- SrZrO3 (Imma), neutral Zr vacancy, Zr-rich: ML-r²SCAN defect formation energy 16.2 eV
- LiBF4·H2O (No. 52), neutral fluorine vacancy (VF), F-rich regime: ML-r²SCAN defect formation energy 6.0 eV
- LiNpSb2 (No. 129), neutral antimony vacancy (VSb), Sb-rich regime: ML-r²SCAN+rVV10 defect formation energy 1.8 eV
- Ti5Sc4S6 (No. 12), neutral sulfur vacancy (VS), S-rich regime: ML-r²SCAN defect formation energy 4.5 eV
- CaEuNiAg (Imma), neutral Ca vacancy, Ca-rich: ML-r²SCAN defect formation energy 1.8 eV
- ordered In0.125Ga0.875Sb (No. 216), neutral antimony vacancy (VSb), Sb-rich regime: ML-r²SCAN+rVV10 defect formation energy 2.8 eV
- Sr2Se2S6 (P21/c), neutral S vacancy, S-rich: ML-r²SCAN defect formation energy 0.4 eV
- Pt2Be (No. 123), neutral platinum vacancy (VPt), Pt-rich regime: ML-r²SCAN defect formation energy 1.5 eV
- CoGa4N5 (P3m1), neutral N vacancy, N-rich: ML-r²SCAN defect formation energy 1.0 eV
- Rb2BeH4 (No. 62), neutral hydrogen vacancy (VH), H-rich regime: ML-r²SCAN defect formation energy 1.8 eV
- Al2(PO4)Cl (No. 33), neutral phosphorus vacancy (VP), P-rich regime: ML-r²SCAN+U defect formation energy 9.2 eV
- Fe3Ag (No. 221), neutral silver vacancy (VAg), Ag-rich regime: ML-r²SCAN defect formation energy 1.3 eV
- Ba8Y4CuW3O24 (No. 139), neutral oxygen vacancy (VO), O-rich regime: ML-r²SCAN defect formation energy 3.9 eV
- Mg7Ga (No. 225), neutral gallium vacancy (VGa), Ga-rich regime: ML-r²SCAN defect formation energy 1.1 eV
- Ti2Nb2C3 (No. 12), neutral carbon vacancy (VC), C-rich regime: ML-r²SCAN defect formation energy 2.2 eV
- SbB7 (No. 74), neutral antimony vacancy (VSb), Sb-rich regime: ML-r²SCAN defect formation energy 3.2 eV
- La3SnO (No. 221), neutral lanthanum vacancy (VLa), La-rich regime: ML-r²SCAN defect formation energy 0.6 eV
- Sn2PtLi (No. 38), neutral lithium vacancy (VLi), Li-rich regime: ML-r²SCAN defect formation energy 1.0 eV
- Ti3Te7 (No. 59), neutral titanium vacancy (VTi), Ti-rich regime: ML-r²SCAN defect formation energy 3.2 eV
- PbCuGe2O6 (Pbca), neutral Pb vacancy, Pb-rich: ML-r²SCAN+U defect formation energy 5.6 eV
- ZrIr2P2 (No. 139), neutral phosphorus vacancy (VP), P-rich regime: ML-r²SCAN defect formation energy 0.9 eV
- CaVSiO5 (No. 14), neutral oxygen vacancy (Vac_{O}), O-rich regime: ML-r²SCAN+U defect formation energy 3.8 eV
- Zr4Sc5Nb6In3 (Cmm2), neutral Sc vacancy, Sc-rich: ML-r²SCAN defect formation energy 2.1 eV
- TiGaMn2 (No. 216), neutral manganese vacancy (VMn), Mn-rich regime: ML-r²SCAN defect formation energy 0.6 eV